ML estimates for known or invented materials (not first-principles results)

cesium cyanate (CsOCN) in Pnma, no. 62, H interstitial defect by ML-HSE06 (remark: further charges may be stable) → (+/0) defect level above the top of the valence band 3.67 eV